Learned estimates of DFT results for known or invented materials (not simulated directly)

ML-HSE06 hybrid DFT gives amorphous Si$_{23.4}$Ta$_{9.6}$O$_{59.7}$N$_{7.4}$ (remark: a learned potential made the glass) a predicted band gap E$_g$ including band-tail states of 3.94 eV. ML-DD-RSH-CAM predicts that $\mathrm{Zr_{Y}}$ in tetragonal AgF$_6$MgY (space group P4$_2$nm) (remark: further charges may be stable) has a trap level E$_t$ − E$_v$ (+1/0) of 6.55 eV. ML-HSE06+D3 gives triclinic BBaBiS$_4$ (space group P$\bar{1}$) an electronic part of the relative permittivity (ε$_{el}$) of 5.80. ML-r2SCAN meta-GGA predicts that neutral $\mathrm{V_{O}}$ in monoclinic BaGa$_2$O$_4$ (space group Cm) (O-rich) has an E$_f$ of 3.95 eV. ML-r2SCAN meta-GGA predicts that trigonal Nb$_3$Y (space group P$\bar{3}$1m) has an E$_f$ of 0.13 eV/atom. ML-r2SCAN meta-GGA gives monoclinic Cr$_2$O$_{11}$Te$_4$ (space group P2$_1$) an E$_f$ of -1.45 eV/atom. ML-r2SCAN meta-GGA predicts that the (011) surface of ZrRhSi (space group Pnma) has a workfunction of 3.54 eV. ML-r²SCAN+rVV10 gives Cu2HfRuS5 (space group Amm2) an E$_f$ of -0.82 eV/atom. an ML model of a dielectric-dependent hybrid + SOC gives the junction between SrZr$_{0.75}$Hf$_{0.25}$O$_3$ and SrZrO$_3$, pseudomorphic on AgTaO$_3$(001) (remark: this method failed a lab check) a VBM of the first layer relative to the second layer of 0.01 eV. ML-r²SCAN with HSE06 band edges gives $\mathrm{C_{O}}$ in trigonal Al$_4$CuGaO$_8$ (space group P3) (in the growth regime where the defect forms most readily) (remark: further charges may be stable) a formation energy with the Fermi level at midgap of 5.84 eV. ML-r2SCAN meta-GGA predicts that YSn$_3$ deposited on β-Ga$_2$O$_3$(100) has an interfacial energy of -2.14 J m-2. ML-r2SCAN meta-GGA gives a neutral O vacancy in TlAlSiO4 (space group P-6m2) (O-rich) an E$_f$ of 6.02 eV. ML-HSE06 hybrid DFT predicts that triclinic AsBa$_2$O$_6$Sc (space group P$\bar{1}$) has an electronic part of the relative permittivity (ε$_{el}$) of 4.09. ML-r2SCAN meta-GGA predicts that tetragonal Ca$_2$F$_6$Zn (space group P4$_2$/ncm) has an electron effective mass of 0.62 m_0. ML-HSE06 + SOC gives In0.125Al0.875As0.0625Sb0.9375/In0.75Ga0.25As on In0.125Al0.875Sb(001) (remark: this method failed a lab check) a VBM of the first layer relative to the second layer of 0.01 eV. ML-r2SCAN meta-GGA gives the (21-30) surface of Ba2Ti4Pd3Au6 (space group P3m1) a workfunction of 3.47 eV.